A fitted model's guesses (not calculations):

| Formula | Space group | Theory | Result |
|---|---|---|---|
| BeInGeN3 | Cc | ML-r2SCAN | electronic permittivity 5.68 |
| GaO (gallium monoxide) | Pbca | ML-r2SCAN | electronic permittivity by r2SCAN 4.24 |